Neural-network predictions for possibly hypothetical materials:

tetragonal Sr2H2IBr in P4mm, No. 99, (001) surface plane, from the bulk band edges by ML-hybrid DFT (HSE06) => IP 6.9 eV
SrMg2Sb2 in I4/mmm, (101) surface, from the bulk band edges by ML-r2SCAN+rVV10 => IP 3.8 eV